Estimated by a model fitted to DFT

1. tetragonal YSi2 (001)/PtGe2 (110) stack: estimated r2SCAN+rVV10 work of separation per unit area 1.72 J/m²
2. ThN (100)/Ba3SiO5 (001) stack: estimated r2SCAN+rVV10 (remark: this method failed a lab check: work of separation) work of separation per unit area 1.11 J/m²
3. Ta (110)/HoMg (100) stack: estimated r2SCAN+rVV10 work of separation per unit area 2.94 J/m²
4. LaCuOSe (100)/LiI (110) stack: estimated r2SCAN+rVV10 work of separation per unit area 0.61 J/m²
5. Cmcm Pd3S(110) on Fm-3m PtIn2(110): estimated r2SCAN+rVV10 work of separation per unit area 2.51 J/m²
6. Ag (111)/AlAs (110) stack: estimated r2SCAN+rVV10 (remark: this method failed a lab check: work of separation) work of separation per unit area 1.15 J/m²
7. Fm-3m NiSi2(111) on Cmcm Fe3Al2Si4(010): estimated r2SCAN+rVV10 work of separation per unit area 2.98 J/m²
8. ScB12 (110)/Pd2B (101) stack: estimated r2SCAN+rVV10 work of separation per unit area 3.21 J/m²
9. La(001) on CaF2(110) (fluorite structure): estimated r2SCAN+rVV10 (remark: this method failed a lab check: a work of adhesion's change between two substrates) interface separation energy 0.62 J/m²
10. cubic GeTe (100)/ZnF2 (100) stack: estimated r2SCAN+rVV10 work of separation per unit area 0.32 J/m²
11. CuTe (001)/SrNb4O6 (001) stack: estimated r2SCAN+rVV10 work of separation per unit area 1.13 J/m²
12. Pm-3m Ba3SnO(110) on Fd-3m LaMg2(110): estimated r2SCAN+rVV10 work of separation per unit area 0.84 J/m²